# Surrogate-model predictions

With ML-r2SCAN+rVV10 with HSE06 band edges, we obtain for the I4/mmm MoSi2(110)/P63mc CdSe(10-10) interface (remark: this method failed a lab check) a ΦBn of 0.1 eV.